Task: estimate the ML-r2SCAN and r2SCAN+rVV10 result for Al2SbAs (space group I-42d).
Answer: reflectivity below the band gap 0.26

Task: estimate the ML-r2SCAN+U and HSE06 result for Zn$_{3}$CrGa$_{3}$GeO$_{11}$ (space group P1, triclinic).
Answer: reflectivity below the band gap 0.10

Q: What does ML-r²SCAN give for CaGd2Te4 (space group I-42d)?
A: The reflectivity below the band gap is 0.28.

Q: What does ML-HSE give for SrCo3Cu8O8 (space group P4322)?
A: The reflectivity below the band gap is 0.17.

Q: What does ML-HSE give for K$_{3}$AsTe$_{3}$ (space group C2/m, monoclinic)?
A: The reflectivity below the band gap is 0.14.

Q: What does ML-HSE give for GdSr$_{3}$AsO$_{6}$ (space group R$\bar{3}$c, rhombohedral)?
A: The reflectivity below the band gap is 0.11.

Q: What does ML-HSE give for CaNi$_{3}$(CO$_{3}$)$_{4}$ (space group R32, rhombohedral)?
A: The reflectivity below the band gap is 0.08.

Q: What does ML-r2SCAN+U and HSE06 give for Y$_{5}$Rh$_{2}$O$_{12}$ (space group Pmn2$_{1}$, orthorhombic)?
A: The reflectivity below the band gap is 0.17.

Q: What does ML-HSE give for MnSn2Mo2P4O21 (space group Cmmm)?
A: The reflectivity below the band gap is 0.09.

Q: What does ML-HSE give for SrGaSbO$_{5}$ (space group C2/c, monoclinic)?
A: The reflectivity below the band gap is 0.09.

Task: estimate the ML-r²SCAN result for RaTi$_{6}$O$_{13}$ (space group P$\bar{1}$, triclinic).
Answer: reflectivity below the band gap 0.16

Task: estimate the ML-HSE result for Cd3(TeO3)2Cl2 (space group C2/m).
Answer: reflectivity below the band gap 0.10